These calculated values have been blurred a little, so none is exact

approximate hybrid DFT (HSE06) predicts that a vacancy of O next to interstitial H in monoclinic ZrO2 (P21/c) (remark: the atom fills the vacancy) has a trap depth Ec − Et (0/−1) of 0.02 eV.